Estimated by a model fitted to DFT

{"compound": "4H-SiC", "space_group": "P63mc", "system": "Pd on C's site next to Si on C's site", "method": "estimated HSE06", "remark": "shallow levels aren't counted", "(−/2−) defect level above the top of the valence band [eV]": 2.92}
{"compound": "monoclinic HfO2", "system": "(Fe_i–Y_Hf) defect complex", "method": "ML-estimated HSE06", "remark": "shallow levels aren't counted", "(3+/2+) defect level above the top of the valence band [eV]": 1.01}
{"compound": "beta-Si3N4", "space_group": "P63/m", "system": "(Sr_Si–Hf_Si) defect complex", "method": "ML-estimated HSE06", "remark": "shallow levels aren't counted", "(−/2−) defect level above the top of the valence band [eV]": 2.21}
{"compound": "Cu2O", "space_group": "Pn-3m", "system": "C on O's site next to Zn on Cu's site", "method": "surrogate HSE06", "remark": "shallow levels aren't counted", "(0/−) defect level above the top of the valence band [eV]": 1.33}
{"compound": "rhombohedral LaAlO3", "space_group": "R-3c", "system": "Cl on O's site next to K on La's site", "method": "estimated HSE06", "remark": "shallow levels aren't counted", "(+/0) defect level above the top of the valence band [eV]": 0.44}
{"compound": "sinoite (Si2N2O)", "system": "(Y_Si–P_Si) defect complex", "method": "ML-estimated HSE06", "remark": "shallow levels aren't counted", "(+/0) defect level above the top of the valence band [eV]": 0.74}
{"compound": "zinc-blende GaAs", "space_group": "F-43m", "system": "(C_i–B_Ga) defect complex", "method": "ML-predicted HSE06", "remark": "shallow levels aren't counted", "(+/0) defect level above the top of the valence band [eV]": 0.28}
{"compound": "HfSiO4", "space_group": "I41/amd", "system": "(Se_O–Nb_Si) defect complex", "method": "ML-estimated HSE06", "remark": "shallow levels aren't counted", "(5+/3+) defect level above the top of the valence band [eV]": 0.27}
{"compound": "diamond cubic Si", "space_group": "Fd-3m", "system": "Bi on Si's site next to interstitial Cl", "method": "surrogate HSE06", "remark": "shallow levels aren't counted", "(2+/0) defect level above the top of the valence band [eV]": 0.61}
{"compound": "hexagonal La2O3", "system": "(Y_La–As_La) defect complex", "method": "ML-estimated HSE06", "remark": "shallow levels aren't counted", "(0/2−) defect level above the top of the valence band [eV]": 3.79}
{"compound": "cubic Y2O3", "space_group": "Ia-3", "system": "(Li_i–H_i) defect complex", "method": "surrogate HSE06", "remark": "shallow levels aren't counted", "(2+/0) defect level above the top of the valence band [eV]": 3.16}
{"compound": "wurtzite ZnO", "space_group": "P63mc", "system": "P on Zn's site next to interstitial H", "method": "surrogate HSE06", "remark": "shallow levels aren't counted", "(4+/2+) defect level above the top of the valence band [eV]": 1.18}
{"compound": "corundum (Al2O3)", "system": "(Sn_Al–Be_Al) defect complex", "method": "surrogate HSE06", "remark": "shallow levels aren't counted", "(+/0) defect level above the top of the valence band [eV]": 0.69}
{"compound": "C-type Sc2O3", "system": "(P_O–As_Sc) defect complex", "method": "estimated HSE06", "remark": "shallow levels aren't counted", "(−/3−) defect level above the top of the valence band [eV]": 4.86}
{"compound": "beta-Ga2O3", "space_group": "C2/m", "system": "(F_i–C_O) defect complex", "method": "estimated HSE06", "remark": "shallow levels aren't counted", "(0/−) defect level above the top of the valence band [eV]": 2.83}
{"compound": "alpha-quartz SiO2", "system": "(Zr_Si–Ga_O) defect complex", "method": "surrogate HSE06", "remark": "shallow levels aren't counted", "(2+/+) defect level above the top of the valence band [eV]": 2.25}
{"compound": "ceria (CeO2)", "system": "(N_i–v_O) defect complex", "method": "ML-estimated HSE06", "remark": "shallow levels aren't counted", "(3+/+) defect level above the top of the valence band [eV]": 1.68}
{"compound": "monoclinic ZrO2", "space_group": "P21/c", "system": "interstitial Cu next to interstitial O", "method": "surrogate HSE06", "remark": "shallow levels aren't counted", "(0/−) defect level above the top of the valence band [eV]": 2.87}
{"compound": "MgO", "space_group": "Fm-3m", "system": "Ni on Mg's site next to Sb on Mg's site", "method": "ML-estimated HSE06", "remark": "shallow levels aren't counted", "(−/2−) defect level above the top of the valence band [eV]": 5.8}
{"compound": "alpha-GaN", "system": "(Lu_Ga–F_N) defect complex", "method": "ML-HSE06", "remark": "shallow levels aren't counted", "(2+/0) defect level above the top of the valence band [eV]": 2.54}
{"compound": "cassiterite (SnO2)", "system": "(v_O–Fe_Sn) defect complex", "method": "ML-predicted HSE06", "remark": "shallow levels aren't counted", "(3+/2+) defect level above the top of the valence band [eV]": 0.09}
{"compound": "2H-MoS2", "system": "(Lu_Mo–Li_Mo) defect complex", "method": "ML-estimated HSE06", "remark": "shallow levels aren't counted", "(0/−) defect level above the top of the valence band [eV]": 0.14}
{"compound": "diamond (C)", "system": "(Pd_C–Bi_C) defect complex", "method": "ML-predicted HSE06", "remark": "shallow levels aren't counted", "(0/−) defect level above the top of the valence band [eV]": 2.67}
{"compound": "zinc-blende InP", "space_group": "F-43m", "system": "(v_P–Hf_In) defect complex", "method": "ML-HSE06", "remark": "shallow levels aren't counted", "(2+/0) defect level above the top of the valence band [eV]": 0.73}
{"compound": "2H-AlN", "system": "(O_i–P_Al) defect complex", "method": "estimated HSE06", "remark": "shallow levels aren't counted", "(2+/0) defect level above the top of the valence band [eV]": 1.81}
{"compound": "HfZrO4", "space_group": "Pc", "system": "Al on Zr's site next to Mg on Zr's site, an ordered alloy", "method": "ML-HSE06", "remark": "shallow levels aren't counted", "(0/−) defect level above the top of the valence band [eV]": 1.2}
{"compound": "ZrSiO4", "space_group": "I41/amd", "system": "(Cd_Zr–C_Si) defect complex", "method": "estimated HSE06", "remark": "shallow levels aren't counted", "(0/−) defect level above the top of the valence band [eV]": 1.02}
{"compound": "zinc-blende BAs", "system": "(Si_B–F_As) defect complex", "method": "estimated HSE06", "remark": "shallow levels aren't counted", "(+/0) defect level above the top of the valence band [eV]": 0.84}
{"compound": "2H-WS2", "space_group": "P63/mmc", "system": "(H_i–Cr_i) defect complex", "method": "estimated HSE06", "remark": "shallow levels aren't counted", "(+/0) defect level above the top of the valence band [eV]": 1.26}
{"compound": "rutile TiO2", "system": "(Mn_i–N_O) defect complex", "method": "ML-HSE06", "remark": "shallow levels aren't counted", "(8+/7+) defect level above the top of the valence band [eV]": 1.28}
{"compound": "wurtzite BeO", "space_group": "P63mc", "system": "(Sr_Be–Si_O) defect complex", "method": "surrogate HSE06", "remark": "shallow levels aren't counted", "(−/2−) defect level above the top of the valence band [eV]": 5.48}
{"compound": "c-BN", "system": "(Fe_i–Sb_B) defect complex", "method": "estimated HSE06", "remark": "shallow levels aren't counted", "(0/−) defect level above the top of the valence band [eV]": 4.92}